Estimated by a model fitted to DFT

[surrogate HSE06] o-HfO2 (Pca21), substitutional W on the Hf site adjacent to Y substituting for Hf (remark: shallow levels aren't counted): -5/-7 charge-state transition energy above the VBM = 5.89 eV
[ML-HSE06] α-Al2O3 (R-3c), nearest-neighbour configuration of Te at a site normally held by O and interstitial H: neutral-state association energy = 0.2 eV
[surrogate HSE06] 4H-SiC, 1NN complex of one F atom in an interstitial position with a single Te atom replacing C: stabilization energy of the pair in Te_C(0) + F_i(-1) → Te_C–F_i(-1) = 0.61 eV